Properties predicted by machine learning.

We ran ML-r2SCAN+rVV10 with HSE06 band edges on HfO₂(101) (P4₂/nmc) covered by CaSe(100) (Fm3̄m) and found that its valence band offset of CaSe with respect to HfO₂ is 2.91 eV.
We ran ML-r2SCAN+rVV10 with HSE06 band edges on BaSrTi₂O₆(110) (I4mm) [perovskite (100)] covered by MgGeP₂(001) (I4̄2d) and found that its valence band offset of MgGeP₂ with respect to BaSrTi₂O₆ is 2.53 eV.
When Fm-3m NaF(100) on Pnma MoO3(100) is calculated with ML-r2SCAN+rVV10 with HSE06 band edges, the valence band offset of NaF with respect to MoO₃ is 1.06 eV.
We ran ML-r2SCAN+rVV10 with HSE06 band edges on R-3m CdCN2(11-20) on R-3m GeSb2Te4(0001) and found that its valence band offset of CdCN₂ with respect to GeSb₂Te₄ is -0.58 eV.
We ran ML-r2SCAN+rVV10 with HSE06 band edges on HfSiO₄(110) (I4₁/amd) covered by BaAu₂O₄(100) (I4₁/a) and found that its valence band offset of BaAu₂O₄ with respect to HfSiO₄ is 1.53 eV.
When F-43m GaP(110) on P42/nmc ZrO2(001) is calculated with ML-r2SCAN+rVV10 with HSE06 band edges, the valence band offset of GaP with respect to ZrO₂ is 3.56 eV.
When SrTiO₃(100) (Pm3̄m) covered by ZnRh₂O₄(110) (Fd3̄m), fit 3 is calculated with ML-r2SCAN+rVV10 with HSE06 band edges, the valence band offset of ZnRh₂O₄ with respect to SrTiO₃ is 0.61 eV.
We ran ML-r2SCAN+rVV10 with HSE06 band edges on Fm-3m RbBr(100) on I41/amd HfSiO4(110) and found that its valence band offset of RbBr with respect to HfSiO₄ is 1.83 eV.
When P4/nmm SrHCl(001) on P63/mmc MoTe2(0001) is calculated with ML-r2SCAN+rVV10 with HSE06 band edges, the valence band offset of SrHCl with respect to MoTe₂ is -1.86 eV.
When CuGaSe₂(101) (I4̄2d) covered by ScN(100) (Fm3̄m) is calculated with ML-r2SCAN+rVV10 with HSE06 band edges, the valence band offset of ScN with respect to CuGaSe₂ is 0.26 eV.
When CdS(110) (F4̄3m) covered by RbAu(110) (Pm3̄m) is calculated with ML-r2SCAN+rVV10 with HSE06 band edges, the valence band offset of RbAu with respect to CdS is 1.43 eV.
We ran ML-r2SCAN+rVV10 with HSE06 band edges on ZnGeN₂(010) (Pna2₁) covered by BaMoO₄(001) (I4₁/a) and found that its valence band offset of BaMoO₄ with respect to ZnGeN₂ is -2.08 eV.
When I213 Hg3S2Cl2(100) on Pm-3m BaSnO3(100), fit 2 is calculated with ML-r2SCAN+rVV10 with HSE06 band edges, the valence band offset of Hg₃S₂Cl₂ with respect to BaSnO₃ is 0.09 eV.
When SrAgP(101̄4) (P6₃/mmc) covered by GaS(0001) (P6₃/mmc) is calculated with ML-r2SCAN+rVV10 with HSE06 band edges, the valence band offset of GaS with respect to SrAgP is -2.24 eV.
When BaO(100) (Fm3̄m) covered by MgF₂(101) (P4₂/mnm) is calculated with ML-r2SCAN+rVV10 with HSE06 band edges, the valence band offset of MgF₂ with respect to BaO is -5.20 eV.
When Si(100) (Fd3̄m) covered by ZrSe₃(001) (P2₁/m) is calculated with ML-r2SCAN+rVV10 with HSE06 band edges, the valence band offset of ZrSe₃ with respect to Si is -0.08 eV.
When Pna21 BeSiN2(010) on Fd-3m C(100) is calculated with ML-r2SCAN+rVV10 with HSE06 band edges, the valence band offset of BeSiN₂ with respect to C is -2.39 eV.
When CaNb₂O₆(010) (Pbcn) covered by CsBr(100) (Pm3̄m) is calculated with ML-r2SCAN+rVV10 with HSE06 band edges, the valence band offset of CsBr with respect to CaNb₂O₆ is 0.92 eV.
When Sc₂O₂S(0001) (P6₃/mmc) covered by CaO(100) (Fm3̄m), fit 2 is calculated with ML-r2SCAN+rVV10 with HSE06 band edges, the valence band offset of CaO with respect to Sc₂O₂S is -0.66 eV.
We ran ML-r2SCAN+rVV10 with HSE06 band edges on P4/nmm WO3(001) on I-42d ZnGeAs2(100) and found that its valence band offset of WO₃ with respect to ZnGeAs₂ is -2.36 eV.
We ran ML-r2SCAN+rVV10 with HSE06 band edges on SrMg₂Bi₂(0001) (P3̄m1) covered by MgO₂H₂(0001) (P3̄m1) and found that its valence band offset of MgO₂H₂ with respect to SrMg₂Bi₂ is -5.03 eV.
When Pnma LaLuO3(100) on Fm-3m BaF2(111) is calculated with ML-r2SCAN+rVV10 with HSE06 band edges, the valence band offset of LaLuO₃ with respect to BaF₂ is 3.26 eV.
We ran ML-r2SCAN+rVV10 with HSE06 band edges on GaAs(110) (F4̄3m) covered by CdSe(112̄0) (P6₃mc) and found that its valence band offset of CdSe with respect to GaAs is -0.95 eV.
When CuInS₂(110) (I4̄2d) covered by CaGe₂O₅(010) (P1̄) is calculated with ML-r2SCAN+rVV10 with HSE06 band edges, the valence band offset of CaGe₂O₅ with respect to CuInS₂ is -3.05 eV.
When Pnnm CaCl2(100) on Fm-3m PbSe(110), fit 3 is calculated with ML-r2SCAN+rVV10 with HSE06 band edges, the valence band offset of CaCl₂ with respect to PbSe is -3.35 eV.
When HgCdO₂(100) (C2/m) covered by GeSb₂Te₄(0001) (R3̄m) is calculated with ML-r2SCAN+rVV10 with HSE06 band edges, the valence band offset of GeSb₂Te₄ with respect to HgCdO₂ is 1.52 eV.
When FeSe₂(101) (Pnnm) covered by CuRhO₂(011̄2) (R3̄m) is calculated with ML-r2SCAN+rVV10 with HSE06 band edges, the valence band offset of CuRhO₂ with respect to FeSe₂ is -0.23 eV.
We ran ML-r2SCAN+rVV10 with HSE06 band edges on F-43m BeS(100) on C2/c BiVO4(11-1) and found that its valence band offset of BeS with respect to BiVO₄ is 1.32 eV.
When Fm-3m KF(100) on P42/mnm GeO2(100) is calculated with ML-r2SCAN+rVV10 with HSE06 band edges, the valence band offset of KF with respect to GeO₂ is 1.45 eV.
When Si₃N₄(101̄0) (P31c) covered by SrCu₂O₂(100) (I4₁/amd) is calculated with ML-r2SCAN+rVV10 with HSE06 band edges, the valence band offset of SrCu₂O₂ with respect to Si₃N₄ is 0.72 eV.
We ran ML-r2SCAN+rVV10 with HSE06 band edges on Ag₃AsS₄(010) (Pmn2₁) covered by SrGeTeO₆(112̄2) (P312) and found that its valence band offset of SrGeTeO₆ with respect to Ag₃AsS₄ is -2.40 eV.
When KCl(100) (Fm3̄m) covered by LiO(101̄2) (P6₃/mmc) is calculated with ML-r2SCAN+rVV10 with HSE06 band edges, the valence band offset of LiO with respect to KCl is 1.59 eV.